Estimates from a network trained on simulations for materials that may not exist.

We ran ML-r2SCAN+rVV10 on amorphous Zn52In32Ga16 oxide (remark: a learned potential made the glass) and found that its material density is 6.0 g/cm³.

We ran ML-r2SCAN+rVV10 on amorphous Nb–Ge–Sb (87 at.% Nb, 9 at.% Ge and 4 at.% Sb) (remark: a learned potential made the glass) and found that its material density is 8.1 g/cm³.

When amorphous TiLaZrScOx (Ti:La:Zr:Sc = 42:28:19:11) is calculated with ML-r2SCAN+rVV10 (remark: a learned potential made the glass), the material density is 5.0 g/cm³.

When amorphous Al54Hf34Sb12 oxide is calculated with ML-r2SCAN+rVV10 (remark: a learned potential made the glass), the material density is 6.1 g/cm³.

When amorphous Sn-Zn-O-N (cation ratio Sn:Zn = 58:42, N/(N+O) = 0.24) is calculated with ML-r2SCAN+rVV10 (remark: a learned potential made the glass), the material density is 6.3 g/cm³.

When amorphous ZnGaWOx (Zn:Ga:W = 40:31:29) is calculated with ML-r2SCAN+rVV10 (remark: a learned potential made the glass), the material density is 5.7 g/cm³.

We ran ML-r2SCAN+rVV10 on amorphous Ge–Te–S (49 at.% Ge, 7 at.% Te and 44 at.% S) (remark: a learned potential made the glass) and found that its material density is 3.9 g/cm³.

When amorphous HfLaScSiOx (Hf:La:Sc:Si = 34:34:22:10) is calculated with ML-r2SCAN+rVV10 (remark: a learned potential made the glass), the material density is 6.6 g/cm³.

We ran ML-r2SCAN+rVV10 on amorphous tungsten aluminum boron oxide (Al/(W+Al+B) = 0.11, B/(W+Al+B) = 0.03) (remark: a learned potential made the glass) and found that its material density is 5.1 g/cm³.

When amorphous SiLaOx (Si:La = 73:27) is calculated with ML-r2SCAN+rVV10 (remark: a learned potential made the glass), the material density is 3.6 g/cm³.

When amorphous Mo–Sc–Si–P (80 at.% Mo, 6 at.% Sc, 6 at.% Si and 8 at.% P) is calculated with ML-DFT (r2SCAN) (remark: a learned potential made the glass), the material density is 8.7 g/cm³.

When amorphous Si-B-O-N (cation ratio Si:B = 52:48, N/(N+O) = 0.45) is calculated with ML-r2SCAN+rVV10 (remark: a learned potential made the glass), the material density is 2.3 g/cm³.